Estimates for ideal, clean interfaces

| compound | theory | remark | result |
|---|---|---|---|
| Si-terminated RuSi(111) covered by La(111) | ML-r²SCAN+rVV10 | this method has passed no lab check, and failed one on pairs that react | interface separation energy 3.38 J m-2 |
| film of Ni3P(110) on PtSb(10-11) | ML-r²SCAN+rVV10 | - | work of separation per unit area 2.34 J m-2 |
| film of MoSi2(101) on SrGa4(103) | ML-r²SCAN+rVV10 | - | work of separation per unit area 2.03 J m-2 |
| film of NiCl2(0001) on RbI(100) | ML-r²SCAN+rVV10 | - | work of separation per unit area 0.21 J m-2 |
| film of AlB2-type YSi2(11-20) on Nb3S4(11-20) | ML-r²SCAN+rVV10 | - | work of separation per unit area 0.99 J m-2 |
| film of ZnSe(110) on NaLuS2(10-14) | ML-r²SCAN+rVV10 | - | work of separation per unit area 0.54 J m-2 |
| SrVO3(110) covered by TiAl(101) | ML-r²SCAN+rVV10 | this method has passed no lab check, and failed one on pairs that react | interface separation energy 2.34 J m-2 |
| film of TaN(11-20) (P-6m2) on Pt(111) | ML-r²SCAN+rVV10 | - | work of separation per unit area 4.35 J m-2 |